{"formula": "V3Pt/6H-SiC (0001) interface", "xc": "ML-r²SCAN with HSE06 band edges", "remark": "this method failed a lab check", "Schottky barrier Φn [eV]": 0.82}
{"formula": "V2H/SiGe (001) interface", "xc": "ML-r²SCAN with HSE06 band edges", "remark": "this method failed a lab check", "Schottky barrier Φn [eV]": 0.65}
{"formula": "ScCo2 on SiGe(001)", "xc": "ML-r²SCAN with HSE06 band edges", "remark": "this method failed a lab check", "Schottky barrier Φn [eV]": 0.43}
{"formula": "ScPt/c-BN (110) interface", "xc": "ML-r²SCAN with HSE06 band edges", "remark": "this method failed a lab check", "Schottky barrier Φn [eV]": 2.93}
{"formula": "ZrRh3/AlN (0001) interface", "xc": "ML-r²SCAN with HSE06 band edges", "remark": "this method failed a lab check", "Schottky barrier Φn [eV]": 3.10}
{"formula": "VPd2/N-terminated diamond (001) interface", "xc": "ML-r²SCAN with HSE06 band edges", "remark": "this method failed a lab check", "Schottky barrier Φn [eV]": 3.32}
{"formula": "TiIr/α-Ga2O3 (0001) interface", "xc": "ML-r²SCAN with HSE06 band edges", "remark": "this method failed a lab check", "Schottky barrier Φn [eV]": 0.29}
{"formula": "ScNi2/GaN (0001) interface", "xc": "ML-r²SCAN with HSE06 band edges", "remark": "this method failed a lab check", "Schottky barrier Φn [eV]": 0.85}